Crystal; Method; Remark; n-type SBH [eV]
Au(100) [Fm-3m]/SrZnO2(001) [Pnma] stack; ML-r2SCAN+rVV10 with HSE06 band edges; this method failed a lab check; 1.41
Co2Al9(001) [P21/c]/NaNO3(11-20) [R-3c] stack; ML-r2SCAN+rVV10 with HSE06 band edges; this method failed a lab check; 0.86
ZrH2(112) [I4/mmm]/CaCd2P2(10-11) [P-3m1] stack; ML-r2SCAN+rVV10 with HSE06 band edges; this method failed a lab check; 0.41
Mo(110) [Im-3m]/ZrO2(111) [Fm-3m] stack; ML-r2SCAN+rVV10 with HSE06 band edges; this method failed a lab check; 1.24
NbSb2(001) [C2/m]/Rb2P3(011) [Fmmm] stack; ML-r2SCAN+rVV10 with HSE06 band edges; this method failed a lab check; 0.85
V5Si3(110) [I4/mcm]/Sr2In2O5(100) [Ima2] stack; ML-r2SCAN+rVV10 with HSE06 band edges; this method failed a lab check; 0.05
R-3m PdCoO2(01-12) on I-42d SiO2(100); ML-r2SCAN+rVV10 with HSE06 band edges; this method failed a lab check; 3.82
LaPd3(111) [Pm-3m]/TiNiSn(110) [F-43m] stack, lattice match 2; ML-r2SCAN+rVV10 with HSE06 band edges; this method failed a lab check; 0.16
PdCoO2(01-12) [R-3m]/Cu2SiS3(010) [Cc] stack; ML-r2SCAN+rVV10 with HSE06 band edges; this method failed a lab check; 1.57
Fm-3m Rh2P(110) on C2/c Lu2SiO5(11-1); ML-r2SCAN+rVV10 with HSE06 band edges; this method failed a lab check; 2.99
Os(0001) [P63/mmc]/BaMoO4(001) [I41/a] stack; ML-r2SCAN+rVV10 with HSE06 band edges; this method failed a lab check; 1.24
CrB4(001) [Pnnm]/CdSe(110) [F-43m] stack; ML-r2SCAN+rVV10 with HSE06 band edges; this method failed a lab check; -0.27
ZrAl3(001) [I4/mmm]/SrS(100) [Fm-3m] stack; ML-r2SCAN+rVV10 with HSE06 band edges; this method failed a lab check; 0.68
Pm-3m TbMg(110) on Pnma GeSe(100), fit 2; ML-r2SCAN+rVV10 with HSE06 band edges; "this method failed a lab check; 4f levels left out"; 0.32
Cu2SnTe3(010) [Imm2]/SiO2(101) [I-42d] stack; ML-r2SCAN+rVV10 with HSE06 band edges; this method failed a lab check; 3.27
Nb(110) [Im-3m]/BaCu2O2(112) [I41/amd] stack; ML-r2SCAN+rVV10 with HSE06 band edges; this method failed a lab check; 0.50